| compound | space group | system | theory | remark | result |
|---|---|---|---|---|---|
| MgAs2 | I4122 | - | ML-HSE06 with spin-orbit coupling where it matters, averaged at 300 K, over all directions | - | ⟨mh*⟩ (HSE06) 0.6 mₑ |
| Sc8SnS4 | I4/m | - | ML-HSE06 | - | predicted band gap Eg 0.0 eV |
| V4CoC3 | P63/mmc | (10-11) surface | ML-r2SCAN | - | γ_surf 2.6 J/m2 |
| amorphous Al50Mg29Ta14Si7 oxide | - | - | an ML model of a learned potential | - | density ρ 3.9 g/cm³ |
| TeZnSi2As4 | I-4 | Si on Te's site, in the growth that favours it most | ML-r²SCAN with HSE06 band edges | further charges may be stable | formation energy ΔEf with the Fermi level at the center of the bandgap 1.4 eV |
| amorphous In-Si-Ge-O (cation ratio In:Si:Ge = 83:10:7) | - | - | ML-r²SCAN+rVV10 | a learned potential made the glass | density ρ 6.3 g/cm³ |
| BLuSi | P-6m2, hexagonal | (10-15) face | ML-r2SCAN | - | γ_surf 1.6 J/m2 |
| ScRh2Ge | Pmm2 | - | ML-r2SCAN | - | modulus of elasticity in shear 64 GPa |